ML estimates:

Compound & Functional & Remark & Work of separation (WoS) [J/m2] \\
\hline
Cs$_2$PtC$_2$(10$\bar{1}$0)/Ti$_2$GaC(0001) interface & ML-r2SCAN+rVV10 & this method failed a lab check & 0.60 \\